These calculated values have been blurred a little, so none is exact.

With approximate r2SCAN with HSE06 band edges, the Schottky barrier to the conduction band for the V5Si3/Ga2AsSb(110) interface (remark: this method failed its lab check) is about 0.00 eV.
Within the approximate r2SCAN+rVV10 with HSE06 band edges approximation, the Schottky barrier to the conduction band for SrRuO3(010) [Pnma] on top of Sr3P4(110) [Fdd2] (remark: this method failed a lab check: a barrier's change between two metals on one substrate) takes the value about 0.51 eV.
What does approximate r2SCAN with HSE06 band edges give for the Schottky barrier to the conduction band of the CoSi/Si(111) interface, with Ge segregation (remark: this method failed its lab check)? 0.7 eV.
Within approximate r2SCAN with hybrid band edges, the conduction band discontinuity (insulator minus the semiconductor) for the amorphous AlO0.33N0.78/InAs interface (remark: a learned potential made the glass; this method failed its lab check) comes to about 3.23 eV.
